Surrogate-model predictions for real and hypothetical materials (not simulated directly)

Formula; Symmetry; Theory; Ratio of absorption cross-section to particle volume for a small sphere suspended in water at wavelengths of 700 to 1350 nm [μm²/μm³]
CoIr; R-3m; ML-r2SCAN; 2.36
LiAu2Sn2; Pmmn, no. 59; ML-r2SCAN; 3.62
CaCu2In; Fm-3m, no. 225; ML-r2SCAN; 3.65
Mn3Fe2SiNiRh4; Pm, no. 6; ML-r2SCAN; 4.10